- cubic P$_{2}$SiO$_{4}$ (Fd$\bar{3}$m): ML-r2SCAN+U mean phonon frequency 471 cm-1
- monoclinic LaSc$_{2}$Sb$_{2}$CSe$_{2}$ (Pm): ML-DFT-r2SCAN mean phonon frequency 181 cm-1
- monoclinic IKAgF$_{6}$ (Cm): ML-DFT-r2SCAN mean phonon frequency 210 cm-1
- MgI2 (Ibam): ML-r2SCAN+rVV10 mean phonon frequency 120 cm-1
- tetragonal PbZrO$_{4}$ (I4$_{1}$md): ML-DFT-r2SCAN mean phonon frequency 323 cm-1
- double perovskite Ba$_{2}$InSbO$_{6}$: ML-DFT-r2SCAN mean phonon frequency 291 cm-1
- rhombohedral Fe$_{3}$CoSe$_{6}$ (R$\bar{3}$): ML-DFT-r2SCAN mean phonon frequency 156 cm-1
- monoclinic Ca$_{3}$CoRhO$_{6}$ (C2/c): ML-DFT-r2SCAN mean phonon frequency 311 cm-1
- hexagonal ScAuGe (P6$_{3}$mc): ML-DFT-r2SCAN mean phonon frequency 148 cm-1
- tetragonal Ta$_{15}$HN$_{24}$F$_{2}$ (P$\bar{4}$2m): ML-DFT-r2SCAN mean phonon frequency 414 cm-1
- SrNb3Al2O9 (P21): ML-DFT-r2SCAN mean phonon frequency 390 cm-1
- monoclinic NaRu(SO$_{4}$)$_{2}$ (C2/m): ML-DFT-r2SCAN mean phonon frequency 491 cm-1
- Mg4SeSO2 (Cm): ML-DFT-r2SCAN mean phonon frequency 297 cm-1
- LiCoBeSi (F-43m): ML-DFT-r2SCAN mean phonon frequency 358 cm-1
- orthorhombic FeHfF$_{6}$ (Immm): ML-r2SCAN+U mean phonon frequency 254 cm-1
- Sr3PdSe4 (Pmm2): ML-r2SCAN+rVV10 mean phonon frequency 121 cm-1
- Ca6Mg4Be5Pd10O35 (P-421m): ML-DFT-r2SCAN mean phonon frequency 415 cm-1
- rhombohedral MgBeSeS (R3m): ML-DFT-r2SCAN mean phonon frequency 282 cm-1
- monoclinic BaMgSc$_{2}$MnTe$_{3}$Se$_{3}$ (C2/c): ML-DFT-r2SCAN mean phonon frequency 131 cm-1
- KCd(NO2)3 (R3): ML-DFT-r2SCAN mean phonon frequency 444 cm-1
- monoclinic Ca$_{5}$(PO$_{4}$)$_{3}$Cl (Cm): ML-DFT-r2SCAN mean phonon frequency 431 cm-1
- tetragonal KClO$_{4}$ (I4$_{1}$/a): ML-DFT-r2SCAN mean phonon frequency 447 cm-1
- Ba3Mo2O6 (C2/c): ML-DFT-r2SCAN mean phonon frequency 262 cm-1
- cubic TmSb (Fm$\bar{3}$m): ML-r2SCAN+rVV10 mean phonon frequency 111 cm-1